Properties predicted by machine learning (not calculations)

Compound & Space group & System & Functional & Remark & Result \\
\hline
hexagonal tungsten bronze-type aluminum fluoride & - & - & ML-r2SCAN & - & electronic dielectric constant 1.86 \\
CuRh & R-3m, No. 166 & - & ML-r2SCAN+rVV10 & - & formation energy 0.03 eV per atom \\
Pd$_{4}$BaF$_{12}$ & Im-3m, No. 229 & - & ML-PBEsol & - & shear modulus G 26.3 GPa \\
SnPd$_{2}$S$_{6}$ & C2/m, No. 12 & missing tin atom & ML-r2SCAN+rVV10 with HSE06 band edges & further charges may be stable & (1+/0) CTL above the VBM 0.39 eV \\
CsInS2 & C2/c & - & ML-r2SCAN & - & total (electronic + ionic) dielectric constant 8.4 \\
Pt$_{2}$CsS$_{3}$ & R-3m, No. 166 & - & ML-r2SCAN+rVV10 & without LO-TO splitting & highest phonon wavenumber at q = 0 (without LO–TO splitting) 361 cm^-1 \\
PbNiB & Pnma & - & ML-r2SCAN, quasi-harmonic to first order & - & r²SCAN orientation-averaged coefficient of linear thermal expansion at 300 K 15.2 10⁻⁶/K \\
ZnCu$_{3}$Mg$_{6}$ & P2$_{1}$/m, No. 11 & - & ML-r2SCAN & - & predicted energy band gap 0.00 eV \\